Surrogate-model predictions

estimated HSE gives interstitial calcium (Ca_i) diffusion in cubic GaSb in F-43m (zinc-blende, +2 charge state) a migration barrier of 1.24 eV.
ML-HSE predicts that interstitial calcium (Ca_i) diffusion in hexagonal SiC in P6_3mc (4H, +2 charge state) has a migration barrier of 2.46 eV.